Machine-learning estimates, not calculations

According to ML-predicted r²SCAN+rVV10, AlInAs₂(001) [zincblende (100)] covered by PtCoO₂(011̄2) (remark: this method failed a lab check: work of separation) has a work of separation per unit area of 1.08 J/m².
At the ML-predicted r²SCAN+rVV10 level, AgBr(100) covered by AlAs(100) shows a work of separation per unit area of 1.08 J/m².
At the ML-predicted r²SCAN+rVV10 level, the interface between Cd(0001) and CuAl2-type Mo₂B(101) (remark: this method has passed no lab check, and failed one on pairs that react) shows an interface separation energy of 2.4 J/m².
According to ML-predicted r²SCAN+rVV10, P63/mmc Ru(0001) on Pm-3m Ca3BiN(100) (remark: this method failed a lab check: work of separation) has a work of separation per unit area of 1.87 J/m².